Estimated by a model fitted to DFT

According to ML-estimated HSE06, a Hf atom occupying a Si site beside an As atom occupying an O site in α-quartz SiO2 (remark: shallow levels aren't counted) has a transition level above valence band (+3/+2) of 1 eV.

At the ML-predicted HSE06 level, one Ni atom in place of a host C atom directly beside the S_C substitutional defect in 3C-SiC (remark: shallow levels aren't counted) shows a position of the +1/0 level above the VBM of 1.33 eV.

According to estimated HSE06, the Sn-on-Hf substitution immediately neighbouring In on the Hf sublattice in HfO2 [Pca21] (remark: shallow levels aren't counted) has a transition level above valence band (+1/0) of 0.49 eV.

At the estimated HSE06 level, a complex of Ag in place of one Si atom and B at a Si site in silicon shows a reaction energy gain for Ag_Si(+1) + B_Si(-1) + h⁺ → Ag_Si–B_Si(+1) of 0.73 eV.

According to ML-HSE06, the As_Ge-Ni_i pair in zinc-blende SiGe (an ordered alloy) has a binding energy (positive if they attract) (Fermi level at the conduction band's bottom) of 0.08 eV.

According to ML-estimated HSE06, the nearest-neighbour pair of a single La atom replacing Zr and one Zn atom in place of a host Hf atom in Hf0.5Zr0.5O2 in hafnia's polar orthorhombic form, with Hf and Zr in alternate (001) planes has an energy gain upon La_Zr(0) + Zn_Hf(+1) → La_Zr–Zn_Hf(+1) of 1.19 eV.

According to surrogate HSE06, F at a site normally held by S and substitutional F on the S site side by side in zinc-blende ZnS (remark: shallow levels aren't counted) has a transition level above valence band (+2/0) of 2.14 eV.

According to ML-predicted HSE06, B at a site normally held by Ga next to an interstitial Be atom in zinc-blende GaAs [F-43m] has a binding energy evaluated at mid-gap of 0.14 eV.

According to surrogate HSE06, the N_Ge-Zn_Ge pair in germanium has a binding energy (positive if they attract) (N_Ge(+1) + Zn_Ge(-2) → N_Ge–Zn_Ge(-1)) of 1.41 eV.

According to estimated HSE06, As occupying one C site with Ag at a site normally held by C as its nearest neighbour in diamond has a binding energy of the complex formed via Ag_C(-1) + As_C(+1) → Ag_C–As_C(0) of 2.93 eV.

According to ML-estimated HSE06, a nearest-neighbor pair of substitutional Cu on the Si sublattice and substitutional Cl on the N sublattice in orthorhombic Si2N2O (remark: shallow levels aren't counted) has a +1/0 level relative to the VBM of 1.77 eV.

At the ML-predicted r2SCAN level, C interstitial carrying total charge -2 in ZrSiO4 (zircon-type) shows a long-range migration barrier of 1.23 eV.